Estimated by a model fitted to DFT

With ML-estimated r2SCAN+rVV10, we obtain for SrMg2N2(10-11) covered by SrHg(100) (remark: this method failed a lab check: work of separation) a separation work of 0.83 J/m². Calculations on P4132 Nb3Al2C(100) on Cmc21 Si2N2O(110) with ML-estimated r2SCAN+rVV10 (remark: this method failed a lab check: work of separation) yield a separation work of 2.75 J/m². Calculations on gallium fluoride (11-20) covered by bismuth diselenide (10-1) with ML-estimated r2SCAN+rVV10 yield a separation work of 0.57 J/m². With ML-estimated r2SCAN+rVV10, we obtain for a film of strontium(001) on O-ended PtCoO2(01−11) (delafossite structure) (remark: this method has passed no lab check, and failed one on pairs that react) an ideal work of separation (W_sep) of 2.84 J/m². Calculations on ceria(111) covered by BaAu2P4(001) with ML-estimated r2SCAN+rVV10 yield a separation work of 1.02 J/m². Calculations on BaCu2O2(001) covered by zinc germanium arsenide (100) with ML-estimated r2SCAN+rVV10 yield a separation work of 1.46 J/m². With ML-estimated r2SCAN+rVV10, we obtain for I41md NbAs(001) on F-43m BP(110) (remark: this method failed a lab check: work of separation) a separation work of 3.47 J/m². Calculations on YPo(100) covered by dicobalt boride (101) with ML-estimated r2SCAN+rVV10 yield a separation work of 2.35 J/m². With ML-estimated r2SCAN+rVV10, we obtain for a film of cerium(001) on Si-ended trimolybdenum silicide (110) (A15 structure) (remark: this method has passed no lab check, and failed one on pairs that react) an ideal work of separation (W_sep) of 3.16 J/m². With ML-estimated r2SCAN+rVV10, we obtain for P6/mmm TiB2(10-12) on F-43m AlSb(100) (remark: this method failed a lab check: work of separation) a separation work of 2.61 J/m². Calculations on R-3m Bi(0001) on P6/mmm ScB2(10-11) with ML-estimated r2SCAN+rVV10 yield a separation work of 1.06 J/m². With ML-estimated r2SCAN+rVV10, we obtain for a film of lithium(110) on calcium stannate (001) (orthorhombic perovskite structure) (remark: this method failed a lab check: a work of adhesion's change between two substrates) an ideal work of separation (W_sep) of 3.05 J/m². Calculations on Pm-3m SrHg(111) on Fm-3m ZrO2(111) with ML-estimated r2SCAN+rVV10 (remark: this method failed a lab check: work of separation) yield a separation work of 0.95 J/m². With ML-estimated r2SCAN+rVV10, we obtain for hexagonal cobalt(0001) covered by SrAg5(10-10) a separation work of 2.2 J/m². Calculations on sodium yttrium sulfide (0001) covered by lithium telluride (111) with ML-estimated r2SCAN+rVV10 yield a separation work of 0.68 J/m². With ML-estimated r2SCAN+rVV10, we obtain for rhombohedral lanthanum aluminate (10-14) covered by argon(100) a separation work of 0.19 J/m². Calculations on BaMg2Sb2(10-11) covered by ScPt(110) with ML-estimated r2SCAN+rVV10 (remark: this method failed a lab check: work of separation) yield a separation work of 1.3 J/m². Calculations on barium oxide (100) covered by ZrW2(111) with ML-estimated r2SCAN+rVV10 (remark: this method failed a lab check: work of separation) yield a separation work of 1.46 J/m². With ML-estimated r2SCAN+rVV10, we obtain for CoGa3(001) covered by titanium(0001) a separation work of 3.92 J/m². With ML-estimated r2SCAN+rVV10, we obtain for indium arsenide (100) covered by lead(111) (remark: this method failed a lab check: work of separation) a separation work of 0.78 J/m². Calculations on copper(111) covered by V8N(110) with ML-estimated r2SCAN+rVV10 yield a separation work of 3.5 J/m². With ML-estimated r2SCAN+rVV10, we obtain for B13C2(01-15) covered by scandium antimonide (100) a separation work of 1.97 J/m². With ML-estimated r2SCAN+rVV10, we obtain for Cr3C(010) covered by scandium monosilicide (010) a separation work of 3.6 J/m². With ML-estimated r2SCAN+rVV10, we obtain for AgCd2GaS4(100) covered by Ti3InN(100) (remark: this method failed a lab check: work of separation) a separation work of 2.01 J/m².